Machine-learning estimates for known or invented materials (not simulated directly)

ML-DD-RSH-CAM predicts that zirconium substituting for erbium (Zr_Er) in ErAgS₂ (Pnma) (remark: further charges may be stable; 4f levels left out) has a (0/-) charge transition level above the VBM of 2.85 eV.